However they are worded, all statements below give machine-learned estimates of the named method's results, not calculations or measurements. Some random noise has been added.

Within the ML-estimated r2SCAN approximation, the bulk-to-interface transfer energy (dopant energy at the best interface site minus that in the semiconductor) for a substitutional Te atom at the buried interface of Gd3Si5 (AlB2 type with ordered vacancies)-covered Si(110) (remark: an idealized interface) takes the value -2.83 eV.
The ML-estimated r2SCAN functional places the segregation energy for interstitial Al at an interface site in the amorphous Sc0.8Y0.2O1.5/Si(001) stack (remark: an idealized interface; a learned potential made the glass) at about -3.0 eV.
The ML-estimated r2SCAN prediction for the interfacial segregation energy (energy at the preferred interface site, taking the semiconductor interior as zero) of an interstitial Pt atom at the interface between amorphous Al0.6Si0.4O1.7 and Si(001) (remark: an idealized interface; a learned potential made the glass) is about -0.8 eV.
Density functional theory with ML-estimated r2SCAN puts the interfacial segregation energy (energy at the preferred interface site, taking the semiconductor interior as zero) for one C atom in an interstitial position at an interface site in the amorphous In0.8Nb0.2O1.7/Si(001) stack (remark: an idealized interface; a learned potential made the glass) at -2.61 eV.
ML-estimated r2SCAN segregation energy (dopant energy at the best interface site minus that inside the semiconductor) for the Sc interstitial at the boundary between SiGe(001) and a film of V3Rh (remark: an idealized interface): -3.4 eV.
The ML-estimated r2SCAN segregation energy per atom (most stable interface position minus a position inside the semiconductor) for As on the Si sublattice at the buried interface of Yb (fcc)-covered SiGe(110) (remark: an idealized interface) is -1.4 eV.
Method: ML-estimated r2SCAN; property: interface segregation energy (referenced to the dopant inside the semiconductor, negative if the best interface site attracts it); structure: B occupying one Ge site placed at the NiGe (MnP type)-on-Ge(001) interface (remark: an idealized interface); value: -0.3 eV.
